Estimated by a model fitted to DFT

{"formula": "ferroelectric orthorhombic HfO2", "case": "extra Hf atom between lattice sites and La substituting for Hf on neighbouring sites", "xc": "ML-HSE06", "complex binding energy with E_F at the conduction band's bottom [eV]": 0.12}
{"formula": "SiC", "case": "vacancy-assisted O on Si sites (with V_Si) in charge state -1, 3C", "xc": "ML-predicted r2SCAN", "migration enthalpy [eV]": 5.06}
{"formula": "θ-Al2O3", "sg": "C2/m", "case": "Re on Al's site next to interstitial vanadium (V, which isn't a vacancy)", "xc": "ML-estimated DFT-HSE06", "pair binding energy for Re_Al (q = -1) + vanadiumᵢ (q = 0) ⇌ (Re_Al-vanadiumᵢ) (q = -1) (> 0 is attractive) [eV]": 1.48}